Q: What does ML-r2SCAN give for triclinic Ta$_{11}$Zn$_{5}$Zr$_{6}$ [P1]?
A: The Poisson's ratio is 0.35.

Task: estimate the ML-r2SCAN result for tetragonal Au$_{2}$LaSr [P4/mmm].
Answer: Poisson's ratio 0.33

Task: estimate the ML-r2SCAN result for orthorhombic AlCu$_{3}$Lu$_{4}$ [Pmm2].
Answer: Poisson's ratio 0.35

Task: estimate the ML-r2SCAN result for orthorhombic Ba$_{8}$Ga$_{3}$MgSn$_{12}$ [Fmmm].
Answer: Poisson's ratio 0.25

Q: What does ML-r²SCAN+rVV10 give for monoclinic LiSbF$_{4}$ (lithium tetrafluoroantimonate(III)) [P2$_{1}$/c]?
A: The Poisson's ratio is 0.28.

Q: What does ML-r²SCAN+rVV10 give for triclinic Ge$_{34}$H$_{32}$O$_{8}$P$_{4}$Zn$_{2}$ [P-1]?
A: The Poisson's ratio is 0.24.

Task: estimate the ML-r2SCAN result for tetragonal AlNSc$_{2}$V [P4/mmm].
Answer: Poisson's ratio 0.21

Task: estimate the ML-r2SCAN result for SrPtO3 [Cmcm].
Answer: Poisson's ratio 0.29

Task: estimate the ML-r²SCAN+rVV10 result for cubic Nd$_{3}$CuPt [Pm$\bar{3}$m].
Answer: Poisson's ratio 0.38

Q: What does ML-r2SCAN give for tetragonal Ge$_{4}$Ir$_{3}$La$_{2}$Zn [P-4m2]?
A: The Poisson's ratio is 0.38.

Task: estimate the ML-r2SCAN result for orthorhombic CGeRu$_{2}$Sr [Cmcm].
Answer: Poisson's ratio 0.32

Task: estimate the ML-r2SCAN result for monoclinic La$_{2}$Na$_{2}$Ni [C2/c].
Answer: Poisson's ratio 0.31

Task: estimate the ML-r2SCAN result for orthorhombic Ca$_{2}$Cu$_{2}$Rh [Immm].
Answer: Poisson's ratio 0.32

Task: estimate the ML-r²SCAN+rVV10 result for trigonal Bi$_{2}$O$_{9}$Sc$_{4}$ [P-3c1].
Answer: Poisson's ratio 0.32

Q: What does ML-r²SCAN+U+rVV10 give for triclinic As$_{2}$F$_{12}$Mn [P-1]?
A: The Poisson's ratio is 0.25.

Task: estimate the ML-r2SCAN result for tetragonal Ga$_{3}$La$_{2}$Mn$_{4}$Si [P-4m2].
Answer: Poisson's ratio 0.23